Estimates for ideal, clean interfaces

Calculations on cubic K2S(110) covered by monoclinic InTaO4(110) with estimated r2SCAN+rVV10 yield an ideal work of separation of 1.3 J m⁻².
Calculations on P63/mmc Os(10-11) on I-4 Cu2ZnSnS4(100) with estimated r2SCAN+rVV10 (remark: this method failed a lab check: work of separation) yield an ideal work of separation of 2.6 J m⁻².
With estimated r2SCAN+rVV10, we obtain for ε-TaN-type TaN(10−11) covered by Pt(111) (remark: this method has passed no lab check, and failed one on pairs that react) an ideal work of separation of 4 J m⁻².
With estimated r2SCAN+rVV10, we obtain for orthorhombic Sr3SiO(010) covered by cubic HfC(100) (remark: this method failed a lab check: work of separation) an ideal work of separation of 1.2 J m⁻².
With estimated r2SCAN+rVV10, we obtain for rhombohedral Sb2Te3(0001) covered by orthorhombic CuSe2(010) (remark: this method failed a lab check: work of separation) an ideal work of separation of 0.3 J m⁻².
Calculations on orthorhombic IrGe(101) covered by cubic Cu(111) with estimated r2SCAN+rVV10 yield an ideal work of separation of 3.1 J m⁻².
With estimated r2SCAN+rVV10, we obtain for P4/nmm InBi(001) on Fm-3m ScSe(100) an ideal work of separation of 0.5 J m⁻².
Calculations on cubic KBr(100) covered by cubic TiN(100) with estimated r2SCAN+rVV10 (remark: this method failed a lab check: work of separation) yield an ideal work of separation of 0.3 J m⁻².
With estimated r2SCAN+rVV10, we obtain for SiO2(001) [I-42d] covered by tetragonal TaO2(100) (remark: this method failed a lab check: work of separation) an ideal work of separation of 2.2 J m⁻².
Calculations on orthorhombic RuB2(100) covered by hexagonal TaSi2(0001) with estimated r2SCAN+rVV10 yield an ideal work of separation of 4 J m⁻².
Calculations on Ta-terminated Ta2B(001) covered by Ti(0001) with estimated r2SCAN+rVV10 (remark: this method has passed no lab check, and failed one on pairs that react) yield an ideal work of separation of 4.7 J m⁻².
With estimated r2SCAN+rVV10, we obtain for rhombohedral CdCl2(0001) covered by hexagonal Ti(10-11) (remark: this method failed a lab check: work of separation) an ideal work of separation of 2 J m⁻².